These calculated values have been blurred a little, so none is exact

We ran approximate HSE06 on a complex of indium substituting for gallium and magnesium on the gallium site in wurtzite GaN (remark: a level of In_Ga–Mg_Ga(0) may be missing) and found that its E(0/-1) − E_VBM is 0.34 eV.
When the 1NN complex of an interstitial H atom with substitutional Mg on the Ga site in β-Ga2O3 is calculated with approximate HSE06, the +1/0 thermodynamic level (from VBM) is 0.38 eV.
We ran approximate HSE06 on magnesium replacing a silicon atom in β-Si3N4 and found that its transition level for 0/-1 relative to the VBM is 0.24 eV.
We ran approximate HSE06 on P substituting for Si paired with the Si vacancy in 3C-SiC (remark: P_Si–v_Si(+1) can rearrange into a lower defect; P_Si–v_Si can rearrange into a lower defect) and found that its position of the +1/0 level above the VBM is 1.16 eV.
When the H_i defect next to substitutional Al on the Si site in sinoite (Si2N2O) is calculated with approximate HSE06, the thermodynamic charge transition level (0/-2) from the valence band is 5.29 eV.
When a complex of Sc replacing a Hf atom and an extra, interstitial Li atom in monoclinic HfO2 is calculated with approximate HSE06 (remark: some electrons of Sc_Hf–Li_i(-1) may be the host's own), the transition level above valence band (0/-1) is 5.65 eV.
We ran approximate HSE06 on a single Nb atom replacing Zr adjacent to the Ca-on-Zr substitution in monoclinic ZrO2 (P21/c) (remark: the host may rearrange around Ca_Zr–Nb_Zr(+1)) and found that its +1/-1 ionization level above the VBM is 1.13 eV.
When the nearest-neighbour pair of N at a site normally held by O and Hf on the Al sublattice in θ-Al2O3 (C2/m) is calculated with approximate HSE06, the thermodynamic charge transition level (+2/+1) from the valence band is 1.06 eV.
We ran approximate HSE06 on the nearest-neighbour configuration of Si substituting for Al and the Ca-on-Al substitution in wurtzite AlN and found that its E(+2/+1) − E_VBM is 0.12 eV.
We ran approximate HSE06 on a vacancy of N next to interstitial H in bulk hexagonal BN and found that its (0/-1) level measured from the valence band maximum is 4.72 eV.
When In on Si's site next to S on Si's site in diamond cubic Si (Fd-3m) is calculated with approximate HSE06, the ε(+1/0) − E_V is 0.62 eV.
We ran approximate HSE06 on the Al_Hf-N_O pair in Hf0.5Zr0.5O2 in hafnia's polar orthorhombic form, with Hf and Zr in alternate (001) planes and found that its energy of the +1/-2 transition above the valence band top is 2.46 eV.
We ran approximate HSE06 on the nearest-neighbour pair of the As vacancy and a single H interstitial in zinc-blende AlAs (F-43m) and found that its -1/-2 level relative to the VBM is 1.33 eV.
When Si on the Y site in cubic Y2O3 is calculated with approximate HSE06 (remark: some electrons of Si_Y(-2) may be the host's own), the transition level above valence band (-1/-2) is 6.07 eV.